Surrogate-model predictions

Crystal  Functional  Remark  Result
RbTmO2 (10-14) covered by Ti9Se2 (100)  ML-r2SCAN+rVV10  this method failed a lab check: work of separation  work of interfacial separation 2 J m⁻²
Co2Al9 (101) covered by Cu2SnTe3 (010)  ML-r2SCAN+rVV10  -  work of interfacial separation 1.59 J m⁻²
Ta4AlC3 (0001) covered by Ru (10-10)  ML-r2SCAN+rVV10  -  work of interfacial separation 6.08 J m⁻²
BaSnO3 (110) covered by TiN (100)  ML-r2SCAN+rVV10  this method failed a lab check: work of separation  work of interfacial separation 2.28 J m⁻²
Ni (111) bonded to NbSi2 (11−21)  ML-r2SCAN+rVV10  this method has passed no lab check, and failed one on pairs that react  work of separation (WoS) 4.41 J m⁻²
NaYS2 (0001) covered by SeO2 (100)  ML-r2SCAN+rVV10  -  work of interfacial separation 0.51 J m⁻²
Ni2In3 (01-11) covered by MgPd (111)  ML-r2SCAN+rVV10  -  work of interfacial separation 2.41 J m⁻²
K3Sb (0001) covered by NdB6 (111)  ML-r2SCAN+rVV10  this method failed a lab check: work of separation  work of interfacial separation 0.77 J m⁻²